All values below are estimates from a machine-learned model of what the named method would give, not calculations or measurements. Some random noise has been added.

Q: What is the estimated DFT-r2SCAN interfacial dopant segregation energy for interstitial zirconium at the SiGe (110) face beneath a layer of Pd2Si (Fe2P type) (remark: an idealized interface)? A: -2.66 eV.
Estimated binding energy (positive if they attract) (between neutral defects) for a Fe_{Si}-Mnᵢ pair in zinc-blende Si₀.₅Ge₀.₅ (compositionally ordered alloy) (estimated DFT-HSE06): 2.37 eV.
The binding energy of the complex (neutral defects, > 0 is attractive) that estimated DFT-HSE06 assigns to the complex formed by a Mn interstitial and a substitutional P impurity at the C site in 4H-silicon carbide is about 1.1 eV.
According to estimated r²SCAN+rVV10, the interfacial work of separation (both surfaces relaxed, impurity retained by the one that binds it more strongly) for a layer of Pt (111) on a substrate of Al2O3 (0001) (corundum structure) with hydrogen at 11.5 atoms per nm² sandwiched between them (remark: this method failed a lab check: a work of adhesion's change between two substrates) equals 1.4 J/m^2.
Evaluating the complex binding energy for neutral defects (positive means attraction) for Ta on Si's site next to interstitial vanadium in zinc-blende SiGe (F-43m, an ordered alloy) with estimated DFT-HSE06 gives 2.41 eV.
Estimated DFT-r2SCAN relaxed separation work (lower of the values for leaving the impurity on the film or on the substrate) for Au (001) deposited over 6.8e14 atoms/cm² of hydrogen on IrSi (011) (MnP structure) (remark: not checked against measurements): 1.26 J/m^2.
The estimated DFT-r2SCAN prediction for the work of separation of the Pb (111)/Ta-terminated Ta2AlC (0001) (211 MAX structure) interface with 1.2e15 atoms/cm² of fluorine (remark: not checked against measurements) is about 0.3 J/m^2.
Next is MoTe2 monolayer with an extra chlorine atom on the monolayer sitting right next to the Sc_Te substitutional defect, where estimated DFT-HSE06 puts the pair binding energy (neutral charge states, negative if unbound) at about 3.13 eV.
